{"formula": "InAs/In0.25Al0.125Ga0.625As, coherently strained to (001)-oriented GaAs", "xc": "ML-HSE06 with spin–orbit coupling", "remark": "this method failed a lab check", "band offset CBM(In0.25Al0.125Ga0.625As) − CBM(InAs) [eV]": 0.5}
{"formula": "GaAs/ZnMgSe (Zn fraction 0.5625), coherently strained to (110)-oriented AlAs0.25Sb0.75", "xc": "ML-HSE06 with spin–orbit coupling", "remark": "this method failed a lab check", "band offset CBM(Zn0.5625Mg0.4375Se) − CBM(GaAs) [eV]": 0.7}
{"formula": "InGaAs (In fraction 0.4375)/InAlP (In fraction 0.375), coherently strained to (001)-oriented In0.75Al0.25As", "xc": "ML-HSE06 with spin–orbit coupling", "remark": "this method failed a lab check", "band offset CBM(In0.375Al0.625P) − CBM(In0.4375Ga0.5625As) [eV]": 0.6}
{"formula": "ZnCdSe (Zn fraction 0.1875)/GaAsSb (Sb fraction 0.6875), coherently strained to (001)-oriented InP", "xc": "ML-HSE06 with spin–orbit coupling", "remark": "this method failed a lab check", "band offset CBM(GaAs0.3125Sb0.6875) − CBM(Zn0.1875Cd0.8125Se) [eV]": 0.5}
{"formula": "HgZnSe (Hg fraction 0.5)/InAsP (P fraction 0.6875), coherently strained to (001)-oriented In0.25Ga0.75As", "xc": "ML-HSE06 with spin–orbit coupling", "remark": "this method failed a lab check", "band offset CBM(InAs0.3125P0.6875) − CBM(Hg0.5Zn0.5Se) [eV]": 0.5}
{"formula": "In0.625Al0.25Ga0.125As0.4375Sb0.5625/InAlAs (In fraction 0.0625), coherently strained to (001)-oriented GaAs", "xc": "ML-HSE06 with spin–orbit coupling", "remark": "this method failed a lab check", "band offset CBM(In0.0625Al0.9375As) − CBM(In0.625Al0.25Ga0.125As0.4375Sb0.5625) [eV]": 0.3}
{"formula": "AlGaAs (Al fraction 0.25)/GaAs, coherently strained to (001)-oriented InSb", "xc": "ML-HSE06 with spin–orbit coupling", "remark": "this method failed a lab check", "band offset CBM(GaAs) − CBM(Al0.25Ga0.75As) [eV]": -0.2}
{"formula": "SiGe (Ge fraction 0.71875)/SiGe (Ge fraction 0.75), coherently strained to (001)-oriented Ge", "xc": "ML-HSE06 with spin–orbit coupling", "remark": "this method failed a lab check", "band offset CBM(Si0.25Ge0.75) − CBM(Si0.28125Ge0.71875) [eV]": 0.0}
{"formula": "InGaAs (In fraction 0.625)/AlGaSb (Al fraction 0.6875), coherently strained to (001)-oriented InP", "xc": "ML-HSE06 with spin–orbit coupling", "remark": "this method failed a lab check", "band offset CBM(Al0.6875Ga0.3125Sb) − CBM(In0.625Ga0.375As) [eV]": 1.0}
{"formula": "In0.25Ga0.75As0.75Sb0.25/GaSb, coherently strained to (001)-oriented InP", "xc": "ML-HSE06 with spin–orbit coupling", "remark": "this method failed a lab check", "band offset CBM(GaSb) − CBM(In0.25Ga0.75As0.75Sb0.25) [eV]": 0.7}
{"formula": "GaAsSb (Sb fraction 0.6875)/InGaAs (In fraction 0.5625), coherently strained to (110)-oriented AlAs0.6875Sb0.3125", "xc": "ML-HSE06 with spin–orbit coupling", "remark": "this method failed a lab check", "band offset CBM(In0.5625Ga0.4375As) − CBM(GaAs0.3125Sb0.6875) [eV]": -0.6}
{"formula": "AlPSb (Sb fraction 0.5625)/InPSb (Sb fraction 0.4375), coherently strained to (001)-oriented GaSb", "xc": "ML-HSE06 with spin–orbit coupling", "remark": "this method failed a lab check", "band offset CBM(InP0.5625Sb0.4375) − CBM(AlP0.4375Sb0.5625) [eV]": -0.4}
{"formula": "InAsP (P fraction 0.875)/AlAsSb (Sb fraction 0.3125), coherently strained to (001)-oriented AlP", "xc": "ML-HSE06 with spin–orbit coupling", "remark": "this method failed a lab check", "band offset CBM(AlAs0.6875Sb0.3125) − CBM(InAs0.125P0.875) [eV]": 0.0}
{"formula": "InAs/GaP, coherently strained to (110)-oriented InP", "xc": "ML-HSE06 with spin–orbit coupling", "remark": "this method failed a lab check", "band offset CBM(GaP) − CBM(InAs) [eV]": 0.3}
{"formula": "In0.5Ga0.5P/In0.3125Ga0.6875P on GaP(001)", "xc": "ML-HSE06 with spin–orbit coupling", "remark": "this method failed a lab check", "band offset CBM(In0.3125Ga0.6875P) − CBM(In0.5Ga0.5P) [eV]": 0.1}
{"formula": "GaSb/InAlSb (In fraction 0.75), coherently strained to (001)-oriented InP", "xc": "ML-HSE06 with spin–orbit coupling", "remark": "this method failed a lab check", "band offset CBM(In0.75Al0.25Sb) − CBM(GaSb) [eV]": -0.2}